# Estimates from a network trained on simulations for possibly hypothetical materials

Within ML-hybrid DFT (HSE06), a Cl_{S} center in cubic copper niobium sulfide (P-43m) (remark: further charges may be stable) is found to have a (+/0) defect level above the top of the valence band of 1.69 eV.
TiTa2NbC4 (P-42m) was studied in ML-DFT (r2SCAN), where its ΔE_f equals -0.77 eV atom⁻¹.
Within ML-r2SCAN with HSE06 band edges, a Ca_{Y} center in tetragonal yttrium(III) phosphate (I41/amd) (remark: further charges may be stable) is found to have a (+/0) defect level above the top of the valence band of 0.40 eV.
A dilute Ag impurity in hexagonal zirconium (P63/mmc) was studied in ML-DFT (r2SCAN), where its impurity solution energy relative to its pure element equals 0.29 eV.
a-As22Ge9Te48Se21 was studied in an ML model of a learned potential, where its density equals 5.01 g/cm3.
a Cr (110) coating on rutile-structured GeO2 (110) was studied in ML-r2SCAN+rVV10 (remark: this method failed a lab check), where its work of separation W_sep equals 2.30 J/m^2.
monoclinic Mn2WF7 (C2) was studied in ML-r2SCAN+U, where its shear modulus of elasticity equals 18.7 GPa.
Within an ML model of a dielectric-dependent hybrid with spin–orbit coupling, Ca0.5Pb0.5GeO3/Ba0.5Ca0.5Hf0.25Ti0.75O3 grown on BiAl0.5Sc0.5O3(001) (remark: this method failed a lab check) is found to have a conduction band offset E_c(Ba0.5Ca0.5Hf0.25Ti0.75O3) − E_c(Ca0.5Pb0.5GeO3) of 0.94 eV.